Calculated results with some random noise added

compound, space group, system, theory, remark, result
Si, -, "+1 state of Ti_int, diamond-cubic, unpaired electrons: 3", approximate r2SCAN, -, migration enthalpy (in all three dimensions) 2.11 eV
Ge, -, "Sn on the Ge site paired with a Ge vacancy carrying total charge -1, diamond-cubic, unpaired electrons: 1", approximate HSE06, "At the lowest form or the saddle a carrier is only weakly bound, and spreads over much of the supercell; The program warned of excitonic_instability at the lowest form or on the highest hop, so an electronic state may not be the lowest", activation energy for migration (in all three dimensions) 1.25 eV
SiC, F-43m, "migration of interstitial H, 3C, charge +1", approximate HSE06, -, migration energy (in all three dimensions) 0.17 eV
InGaZnO4, P2/m, "Sn interstitial [+4], ordered crystalline", approximate r2SCAN, "In r2SCAN a form with the displaced host atom further from the guest, or the host further rearranged, lies up to 0.9 eV below the lowest compact form", energy barrier for diffusion (excluding formation) (along [0 1 0]) 1.15 eV